Estimates for ideal, clean interfaces

Compound, Theory, Remark, W_sep [J m⁻²]
Pm-3m AuZn(111) on P63/mmc Na3As(0001), estimated r2SCAN+rVV10, this method failed a lab check: work of separation, 1.47
NbGa3(001) [I4/mmm]/HoHg(111) [Pm-3m], estimated r2SCAN+rVV10, -, 2.45
In(101) on B-ended ZrB2(0001) (aluminium diboride structure), estimated r2SCAN+rVV10, "this method has passed no lab check, and failed one on pairs that react", 2.45
MgSiAs2(100) [I-42d]/InGa3N4(010) [Cm] [wurtzite (11-20)], estimated r2SCAN+rVV10, -, 1.89
KAuO2(001) [Pmmm]/GeSe(100) [Pnma], estimated r2SCAN+rVV10, -, 0.26
Fm-3m Co(111) on Im-3m Cs(111), estimated r2SCAN+rVV10, -, 0.89
Pnma MoGe2(001) on P6/mmm YSi2(11-20), estimated r2SCAN+rVV10, -, 2.5
Pm-3m LaZn(110) on P63/mmc Pm(0001), estimated r2SCAN+rVV10, -, 2.05
Cd(0001) [P63/mmc]/HfSi(210) [Pnma], estimated r2SCAN+rVV10, -, 1.42
TaB2(0001) [P6/mmm]/Ti6Ge5(110) [Ibam], estimated r2SCAN+rVV10, -, 4.67
Pm-3m MgPd(111) on Fm-3m Rh2P(100), estimated r2SCAN+rVV10, -, 3.19
P6/mmm TiB2(10-12) on P-3m1 Ta2C(10-10), estimated r2SCAN+rVV10, -, 5.27